# Values estimated by a neural network for possibly hypothetical materials (not calculations)

Compound	Functional	Electron Schottky barrier [eV]
Ti(0001) on Sb2O3(100) (valentinite structure)	ML-r2SCAN+rVV10 with HSE06 band edges	1.0
Tl(0001) on B2O3(01−11) (trigonal boria structure)	ML-r2SCAN+rVV10 with HSE06 band edges	2.3
interface between Sr (001) and Li2O (111)	ML-r2SCAN+rVV10 with HSE06 band edges	3.3
interface between Pt3Sn (111) and baddeleyite-type HfO2 (−111)	ML-r2SCAN+rVV10 with HSE06 band edges	2.5
interface between Sb (0001) and WO3 (−101)	ML-r2SCAN+rVV10 with HSE06 band edges	0.1
interface between Tl (0001) and BaWO4 (001)	ML-r2SCAN+rVV10 with HSE06 band edges	1.7
CuPd(110) on Li2O(111) (antifluorite structure)	ML-r2SCAN+rVV10 with HSE06 band edges	4.9
interface between Ir (001) and SrO-terminated SrTiO3 (001)	ML-r2SCAN+rVV10 with HSE06 band edges	1.0
interface between CuAu (101) and BAs (110)	ML-r2SCAN+rVV10 with HSE06 band edges	1.5
interface between Cu (111) and Zr-terminated SrZrO3 (101)	ML-r2SCAN+rVV10 with HSE06 band edges	2.1
interface between Ni (001) and Ta2O5 (111)	ML-r2SCAN+rVV10 with HSE06 band edges	1.1
interface between Au (111) and SrF2 (110)	ML-r2SCAN+rVV10 with HSE06 band edges	5.2
interface between In (101) and corundum-type Al2O3 (11−20)	ML-r2SCAN+rVV10 with HSE06 band edges	2.8
interface between CuAu (101) and BiOCl (001)	ML-r2SCAN+rVV10 with HSE06 band edges	0.1
interface between Ag (111) and quartz-type SiO2 (0001)	ML-r2SCAN+rVV10 with HSE06 band edges	2.2
interface between Ag (111) and quartz-type GeO2 (0001)	ML-r2SCAN+rVV10 with HSE06 band edges	0.3
interface between Ni (001) and AlN (10−10)	ML-r2SCAN+rVV10 with HSE06 band edges	3.2
interface between Rh (001) and ZnAl2O4 (001)	ML-r2SCAN+rVV10 with HSE06 band edges	2.9
interface between Rh (111) and Sr-terminated SrHfO3 (010)	ML-r2SCAN+rVV10 with HSE06 band edges	2.8
interface between Ta (110) and Hf-terminated SrHfO3 (010)	ML-r2SCAN+rVV10 with HSE06 band edges	1.8
Mo(110) on LaScO3(010) (orthorhombic perovskite structure)	ML-r2SCAN+rVV10 with HSE06 band edges	2.3
interface between CoAl (110) and Y2SiO5 (001)	ML-r2SCAN+rVV10 with HSE06 band edges	3.2
interface between Cu (111) and LaGaO3 (120)	ML-r2SCAN+rVV10 with HSE06 band edges	2.4
interface between Ir (001) and NaCl (001)	ML-r2SCAN+rVV10 with HSE06 band edges	3.2